Machine-learning estimates, not calculations

compound  theory  remark  result
cubic V3Ge(110) on tetragonal BaTiO3(100)  ML-r²SCAN+rVV10  this method failed a lab check: work of separation  work of separation (WoS) 3.3 J/m²
fcc Al(100) on cubic Ta3Al2C(100)  ML-r²SCAN+rVV10  -  work of separation (WoS) 3.43 J/m²
orthorhombic Ge2ON2(110) on orthorhombic Bi2SiO5(100)  ML-r²SCAN+rVV10  -  work of separation (WoS) 2.16 J/m²
1T'-MoTe2(001) on bcc Na(100)  ML-r²SCAN+rVV10  -  work of separation (WoS) 0.76 J/m²
orthorhombic IrGe(011) on tetragonal MoO2(100)  ML-r²SCAN+rVV10  -  work of separation (WoS) 0.93 J/m²
tetragonal TaTe4(100) on tetragonal Ti5Si4(101)  ML-r²SCAN+rVV10  -  work of separation (WoS) 1.71 J/m²
fcc Pt(100) on tetragonal FePt(101)  ML-r²SCAN+rVV10  -  work of separation (WoS) 4.15 J/m²
tetragonal Ca4As2O(001) on tetragonal ZrO2(001)  ML-r²SCAN+rVV10  -  work of separation (WoS) 0.95 J/m²
tetragonal FePt(001) on marcasite-type CuSe2(101)  ML-r²SCAN+rVV10  -  work of separation (WoS) 3.3 J/m²
fcc Ni(111) on trigonal Ti6O(10-10)  ML-r²SCAN+rVV10  -  work of separation (WoS) 4.42 J/m²
orthorhombic Y3Ge4(001) on monoclinic ZrTe3(10-1)  ML-r²SCAN+rVV10  -  work of separation (WoS) 1.47 J/m²
hexagonal WC(10-11) on orthorhombic Mg2SiO4(100)  ML-r²SCAN+rVV10  this method failed a lab check: work of separation  work of separation (WoS) 1.3 J/m²
hexagonal TiB2(0001) on tetragonal ZnF2(100)  ML-r²SCAN+rVV10  this method failed a lab check: work of separation  work of separation (WoS) 3.46 J/m²
trigonal Sm2O2S(0001) on orthorhombic P(010)  ML-r²SCAN+rVV10  -  work of separation (WoS) 0.37 J/m²
P63/mmc Hf(10-10) on I4/mmm WSi2(110)  ML-r²SCAN+rVV10  -  work of separation (WoS) 4.12 J/m²
rhombohedral LiPb(01-12) on C15 ScNi2(111)  ML-r²SCAN+rVV10  -  work of separation (WoS) 2.17 J/m²
cubic CoAl(111) on tetragonal Sn(110)  ML-r²SCAN+rVV10  -  work of separation (WoS) 3.49 J/m²
tetragonal V3B2(110) on cubic HfRu(111)  ML-r²SCAN+rVV10  -  work of separation (WoS) 4.84 J/m²
orthorhombic PtGe2(110) on cubic TbHg(110)  ML-r²SCAN+rVV10  -  work of separation (WoS) 2.11 J/m²
fluorite-type PtIn2(110) on hexagonal Zn(0001)  ML-r²SCAN+rVV10  -  work of separation (WoS) 1.48 J/m²
trigonal Sb2Te(0001) on L12 NbIr3(110)  ML-r²SCAN+rVV10  -  work of separation (WoS) 3.22 J/m²
VC(001)–Tl(0001) interface  ML-r²SCAN+rVV10  this method has passed no lab check, and failed one on pairs that react  interfacial cleavage energy 1.04 J/m²
hexagonal Ti5Si3(0001) on monoclinic V2O5(001)  ML-r²SCAN+rVV10  this method failed a lab check: work of separation  work of separation (WoS) 4.4 J/m²
P4/mmm FePd(101) on Fm-3m CaO(100)  ML-r²SCAN+rVV10  this method failed a lab check: work of separation  work of separation (WoS) 0.91 J/m²